Estimated by a model fitted to DFT

film of TiSi(110) (Pnma) on CdZnTe2(100) (P-4m2) [zincblende (110)] by ML-r2SCAN+rVV10 (remark: this method failed a lab check: work of separation) => work of separation W_sep 0.91 J/m^2
P4/mmm MnAl(001) on I4mm Pb2ZrTiO6(110) [perovskite (100)] by ML-r2SCAN+rVV10 (remark: this method failed a lab check: work of separation) => work of separation W_sep 2.02 J/m^2
P212121 Ag2SiO3(011) on I-42m Cu2CdSiTe4(110) by ML-r2SCAN+rVV10 => work of separation W_sep 1.23 J/m^2
film of TiAl(001) (P4/mmm) on HfO2(001) (P42/nmc) by ML-r2SCAN+rVV10 (remark: this method failed a lab check: work of separation) => work of separation W_sep 2.58 J/m^2